Estimated by a model fitted to DFT

Within ML-estimated r²SCAN+rVV10, orthorhombic Ti9Se2(010)/cubic TaC(100) is found to have a work of separation of 2.23 J/m².
tetragonal TaO2(100)/tetragonal TeO2(101) was studied in ML-estimated r²SCAN+rVV10 (remark: this method failed a lab check: work of separation), where its work of separation equals 2.01 J/m².
tetragonal Zr5Te4(110)/orthorhombic SrCaGe(101) was studied in ML-estimated r²SCAN+rVV10 (remark: this method failed a lab check: work of separation), where its work of separation equals 0.89 J/m².
Ta-terminated Ta2B(001) with a Zn(0001) overlayer was studied in ML-estimated r²SCAN+rVV10 (remark: this method has passed no lab check, and failed one on pairs that react), where its work of separation equals 3.12 J/m².
Within ML-estimated r²SCAN+rVV10, orthorhombic Zn2SnO4(011) [spinel (111)]/tetragonal MgSiAs2(100) is found to have a work of separation of 2.66 J/m².
Within ML-estimated r²SCAN+rVV10, F-43m ZnS(100) on R-3 MnTiO3(01-12) is found to have a work of separation of 1.27 J/m².
cubic TiW(110) [bcc (110)]/cubic MgPd(110) was studied in ML-estimated r²SCAN+rVV10, where its work of separation equals 3.67 J/m².
Within ML-estimated r²SCAN+rVV10, hexagonal Ru(10-11)/hexagonal Nb2AlC(0001) is found to have a work of separation of 5.93 J/m².
Within ML-estimated r²SCAN+rVV10, rock-salt NbN(100)/rhombohedral Ti8C5(01-12) is found to have a work of separation of 4.27 J/m².
monoclinic CuAl(11-2)/tetragonal WSi2(101) was studied in ML-estimated r²SCAN+rVV10, where its work of separation equals 2.9 J/m².
Within ML-estimated r²SCAN+rVV10, monoclinic TaON(100)/tetragonal CaMoO4(001) is found to have a work of separation of 1.96 J/m².
Within ML-estimated r²SCAN+rVV10, hexagonal Ti3Se4(10-10)/full-Heusler Co2FeAl(110) is found to have a work of separation of 2.04 J/m².
Within ML-estimated r²SCAN+rVV10, cubic AcH2(111)/A15 Nb3Au(111) is found to have a work of separation of 2.63 J/m².
LiYF4(101) with a Cu(001) overlayer was studied in ML-estimated r²SCAN+rVV10 (remark: this method failed a lab check: a work of adhesion's change between two substrates), where its work of separation equals 0.48 J/m².
Within ML-estimated r²SCAN+rVV10, cubic Mo3Si(110)/full-Heusler Co2FeAl(110) is found to have a work of separation of 4.54 J/m².
Within ML-estimated r²SCAN+rVV10, Cmcm TiSi2(021) on R-3m RbTmS2(10-14) (remark: this method failed a lab check: work of separation) is found to have a work of separation of 0.74 J/m².
Within ML-estimated r²SCAN+rVV10, rhombohedral Ni3C(01-12)/hexagonal NbSi2(10-10) is found to have a work of separation of 4.57 J/m².
B2 TmTl(110)/cubic CaS(100) was studied in ML-estimated r²SCAN+rVV10 (remark: this method failed a lab check: work of separation), where its work of separation equals 0.79 J/m².
C49 HfGe2(010)/cubic Laves phase YRh2(100) was studied in ML-estimated r²SCAN+rVV10, where its work of separation equals 3.64 J/m².
P4/mmm CoPt(101) on P4/mmm FePd(001) was studied in ML-estimated r²SCAN+rVV10, where its work of separation equals 4.7 J/m².
Within ML-estimated r²SCAN+rVV10, B2 TmTl(110)/orthorhombic ScSi(010) is found to have a work of separation of 1.84 J/m².
Within ML-estimated r²SCAN+rVV10, cubic FeNi3(110)/rock-salt NiO(100) (remark: this method failed a lab check: work of separation) is found to have a work of separation of 1.16 J/m².
Within ML-estimated r²SCAN+rVV10, Ti5Si3(10−10) with a Zr(0001) overlayer (remark: this method has passed no lab check, and failed one on pairs that react) is found to have a work of separation of 3.82 J/m².
cubic NiAl(110)/rhombohedral NaYS2(10-14) was studied in ML-estimated r²SCAN+rVV10 (remark: this method failed a lab check: work of separation), where its work of separation equals 0.76 J/m².